{"compound": "K3Gd3Mg6Se5S6O", "space_group": "C2/m", "system": "calculated at 300 K", "method": "ML-r2SCAN+rVV10", "frequency below which heat is carried (90%) [cm-1]": 152}
{"compound": "Mg2HgCd2Se5", "space_group": "I-4m2", "system": "calculated at 300 K", "method": "ML-r2SCAN+rVV10", "frequency below which heat is carried (90%) [cm-1]": 103}
{"compound": "Cs2AgVSe4", "space_group": "Fddd", "system": "at 300 K", "method": "ML-r2SCAN+rVV10", "frequency below which heat is carried (90%) [cm-1]": 79}
{"compound": "Sr2RuH6", "space_group": "Fm-3m", "system": "calculated at 300 K", "method": "ML-r2SCAN", "frequency below which heat is carried (90%) [cm-1]": 127}